Surrogate-model predictions

Pm-3m FeNi3(110) on Ama2 Sr2SnS4(100)
functional: ML-predicted r²SCAN+rVV10
remark: this method failed a lab check: work of separation
work of separation W_sep: 1.5 J/m2